Q: What does ML-r2SCAN with HSE06's shift give for amorphous Hf89W11 oxide (remark: a learned potential made the glass; this method failed a lab check)?
A: The predicted Tauc gap is 4.29 eV.

Q: What does ML-r2SCAN with HSE06's shift give for amorphous Zr20Se70Te10 (remark: a learned potential made the glass; this method failed a lab check)?
A: The predicted Tauc gap is 1.33 eV.

Q: What does ML-r2SCAN with HSE06's shift give for Sb28Te37Se12S23 glass (at.%) (remark: a learned potential made the glass; this method failed a lab check)?
A: The predicted Tauc gap is 0.83 eV.

Q: What does ML-r2SCAN with HSE06's shift give for (MgO)0.595(TiO2)0.324(Li2O)0.081 glass (remark: a learned potential made the glass; this method failed a lab check)?
A: The predicted Tauc gap is 4.51 eV.

Q: What does ML-r2SCAN with HSE06's shift give for Hf0.72Zr0.21Y0.07O0.882N0.722 glass (remark: a learned potential made the glass; this method failed a lab check)?
A: The predicted Tauc gap is 3.23 eV.

Task: estimate the ML-r2SCAN with HSE06's shift result for As16Sb54Te30 glass (at.%) (remark: a learned potential made the glass; this method failed a lab check).
Answer: predicted Tauc gap 0.32 eV

Q: What does ML-r2SCAN with HSE06's shift give for amorphous Ge31As27Se42 (remark: a learned potential made the glass; this method failed a lab check)?
A: The predicted Tauc gap is 1.07 eV.

Task: estimate the ML-r2SCAN with HSE06's shift result for (ZnO)0.462(SnO2)0.355(In2O3)0.095(Nb2O5)0.089 glass (remark: a learned potential made the glass; this method failed a lab check).
Answer: predicted Tauc gap 3.03 eV

Q: What does ML-r2SCAN with HSE06's shift give for amorphous Al72Ta28 oxynitride with 40% N (remark: a learned potential made the glass; this method failed a lab check)?
A: The predicted Tauc gap is 3.79 eV.

Q: What does ML-r2SCAN with HSE06's shift give for (Lu2O3)0.78(La2O3)0.13(Al2O3)0.09 glass (remark: a learned potential made the glass; this method failed a lab check)?
A: The predicted Tauc gap is 5.16 eV.

Task: estimate the ML-r2SCAN with HSE06's shift result for (GeO2)0.492(TiO2)0.439(Ta2O5)0.07 glass (remark: a learned potential made the glass; this method failed a lab check).
Answer: predicted Tauc gap 4.50 eV

Task: estimate the ML-r2SCAN with HSE06's shift result for amorphous Zr68La29Y3 oxide (remark: a learned potential made the glass; this method failed a lab check).
Answer: predicted Tauc gap 5.20 eV